According to ML-RPBE, the (001) surface of YPt5Zn7 (Imm2) has an Ead of S using RPBE of -1.53 eV. At the ML-RPBE level, Mg2ZnSe2S (110) (#216) shows an Ead of H using RPBE of 1.79 eV. At the ML model of the study of adsorption in HSE06+D4 (starting from r2SCAN+rVV10's structures) level, Pd3Sb2 (001) (#129) shows an energy of adsorption of CO from the D4-corrected HSE06 hybrid functional of -0.68 eV. At the ML-RPBE level, cobalt diphosphide (010) (#36) shows an Ead of O using RPBE of 0.73 eV.